In place of calculations or measurements, all entries below give a machine-learned model's estimate of what the named method would yield. Some random noise has been added.

With exchange and correlation described by estimated r2SCAN, the interfacial dopant segregation energy for the Mo3Ge/Si(001) heterointerface hosting one Zr atom in an interstitial position (remark: an idealized interface) is -3.7 eV.
Checked the estimated HSE06 binding energy of the added interstitial for a vacancy decorated with three Sb on adjacent substitutional sites in silicon with an extra Mn atom between lattice sites attached (remark: all defects neutral) and got about 1.6 eV.
What does estimated r2SCAN give for the interfacial segregation energy of B substituting for Si at the buried interface of Mg2La-covered Si(111) (remark: an idealized interface)? about -0.81 eV.
Within estimated r2SCAN, the work of separation after relaxation for the Pd(001)/rock salt-type NbN(001) interface with O at a dose of 1.1e15 cm^-2 (remark: not checked against measurements) comes to about 0.9 J/m2.
Here the binding energy (drop in energy from two distant neutral defects to one neutral pair) for the Pt-on-Ge substitution adjacent to a single Ni interstitial in germanium is given by estimated HSE06 as 1.5 eV.
In this work, the defect-pair binding energy (all species neutral, positive for attraction) for the nearest-neighbour configuration of a single La atom replacing Al and substitutional Cu on the Al site in θ-Al2O3 at the estimated HSE06 level is 0.85 eV.
Using estimated HSE06, we find that the complex binding energy (sum of the two neutral formation energies minus that of the neutral pair) for substitutional Re on the Ga site in the first coordination shell of a vacancy left by a missing As atom in zinc-blende GaAs is 0.80 eV.
Estimated HSE06 binding energy (cost of moving the two defects far apart, all species neutral) for substitutional Si paired with Mo at an interstitial site at nearest-neighbour distance in C: about -0.4 eV.
Evaluating the segregation energy (dopant energy at the best interface site minus that inside the semiconductor) for a substitutional Sn atom at the Mg/Ge(001) interface (remark: an idealized interface) with estimated r2SCAN gives -0.54 eV.
For reference, the estimated r2SCAN interfacial segregation energy for an extra Cl atom between lattice sites located at the Si(001)/Nb4N5 boundary (remark: an idealized interface) is -3.78 eV.
